Rough figures, taken from calculations and perturbed at random

Within approximate HSE06, a nearest-neighbor pair of Mg replacing a Si atom and a C_O substitution in α-quartz SiO2 is found to have a binding energy (positive if they attract) (C_O(0) + Mg_Si(-1) → C_O–Mg_Si(-1)) of 2.38 eV.

Mg on Hf's site next to a vacancy of O in HfZrO4 (Pc) (an ordered alloy) was studied in approximate HSE06, where its pair binding energy at total charge -1 equals 0.73 eV.